ML-r2SCAN gives the V_Al⁰ defect in Ni₂Al₃Ge (nickel aluminum germanide) (space group No. 227) (Al-rich conditions) an E_f of 1.65 eV.